Approximate values: calculated results with some random noise added.

Approximate r2SCAN Eb for (Mn_Ga–Sn_Ga)²⁺ formed from Mn_Ga⁺ + Sn_Ga⁺ (energy cost of separating the pair) for a defect pair of a tin atom occupying a gallium lattice site and a manganese atom occupying a gallium lattice site (SnGa–MnGa) in hexagonal gallium nitride: about -0.6 eV.
Result for a defect pair of an oxygen atom occupying a sulfur lattice site and a chlorine atom occupying a sulfur lattice site (OS–ClS) in 2H-tungsten disulfide (remark: at or just beyond a band edge in HSE06), approximate r2SCAN level, E(0/-) - E_VBM: about 1.2 eV.
Here the partitioning energy (bulk AlAs minus bulk GaAs) for the Se-on-As substitutional defect at the interface of AlAs on (001)-oriented GaAs (1.56×10¹⁴ cm⁻²) is given by approximate HSE06 as about -0.2 eV.
For Be substituting for Ge or Si at the Si0.75Ge0.25/Si(110) heterointerface (1.19×10¹⁴ cm⁻²) (remark: the alloy is an ordered stand-in), the approximate HSE06 dopant energy difference (Si0.75Ge0.25 interior minus Si interior) is -0.31 eV.
In approximate r²SCAN+rVV10 with HSE06 band edges, the conduction band offset of BaMoO4 with respect to Cu3NbS4 associated with BaMoO4(001) on top of Cu3NbS4(100) is 0.1 eV.
For MgB7(010) on top of InGaP2(100) [zincblende (110)], approximate r²SCAN+rVV10 with HSE06 band edges gives the valence band offset of MgB7 with respect to InGaP2 as 1.06 eV.
The approximate PBE0 data give the Eb for (Zr_Si–K_i)⁺ formed from Zr_Si⁰ + K_i⁺ (energy cost of separating the pair) for a defect pair of the potassium interstitial and a zirconium atom occupying a silicon lattice site (K_i–Zr_Si) in alpha-quartz silica (#154) as 0.46 eV.
Approximate r2SCAN | vacancy-mediated selenium diffusion on the carbon sublattice in carbon (#227, diamond-cubic, q = 0) (remark: r2SCAN's barrier changed by +0.40 eV from the smaller supercell to the larger, so it may not be converged in the cell's size; The program warned of excitonic_instability at the lowest form or on the highest hop, so an electronic state may not be the lowest; At the highest saddle the closed shell isn't the lowest electronic state) | energy barrier for three-dimensional migration | 8.70 eV
Applied to N on O's site next to interstitial Cu in α-Al2O3 (R-3c) (remark: the host may rearrange around N_O–Cu_i(-2)), approximate PBE0 gives the E(0/2-) - E_VBM as 8.0 eV.
The approximate r2SCAN migration energy along [0 1 0] for phosphorus interstitial migration in gallium oxide (#12, β-phase, q = +5) (remark: In r2SCAN a form with the displaced host atom further from the guest, or the host further rearranged, lies up to 0.2 eV below the lowest compact form) is 2.54 eV.
The approximate HSE06 + spin-orbit coupling data give the valence band offset of Al0.5Ga0.5As with respect to In0.125Al0.875As0.6875P0.3125 for the interface of AlxGa1−xAs (x = 0.5) with In0.125Al0.875As0.6875P0.3125 (substrate: GaAs(001)) as 0.51 eV.
Applied to vacancy-mediated boron diffusion on the carbon sublattice in silicon carbide (#186, 4H, q = -1), approximate r2SCAN gives the migration energy barrier Em parallel to the (0 0 1) plane as about 4.29 eV.
Next is Zn migration by the vacancy mechanism in Ni (Fm-3m, fcc, on Ni's site, paired with a vacancy of Ni), where approximate r2SCAN puts the vacancy formation energy at 1.43 eV.
We report the approximate dielectric-dependent hybrid + spin-orbit coupling conduction band offset of β-AlGaO3 with respect to β-Al0.25Ga1.75O3 for the interface of β-(AlxGa1−x)2O3 (x = 0.125) with β-AlGaO3 (substrate: β-Ga2O3(001)) as about 0.9 eV.
If approximate r²SCAN+rVV10 with HSE06 band edges is used for a film of Nb(111) on LaOF(101) (remark: this method failed a lab check: a barrier's change between two metals on one substrate), the resulting p-type Schottky barrier is 4.53 eV.
With approximate PBE0, the Eb for (C_O–Mg_Ga)⁵⁺ formed from C_O⁵⁺ + Mg_Ga⁰ (energy cost of separating the pair) for C on O's site next to Mg on Ga's site in beta-Ga2O3 (C2/m) (remark: C_O–Mg_Ga(+5) has rearranged away from the named sites; C_O–Mg_Ga(+5) may not be converged; the host may rearrange around C_O–Mg_Ga(+5); C_O(+5) may not be converged) is about 3.6 eV.
